Machine-learning estimates for materials that may not exist:

1. Mg$_2$Sc$_5$ (C2/m): ML-DFT (r2SCAN) reflectance at 450 nm 53.5 %
2. KAg$_3$Ru$_2$O$_6$ (C2/m): ML-DFT (r2SCAN) vibrational contribution to the free energy at 600 K -87 meV per atom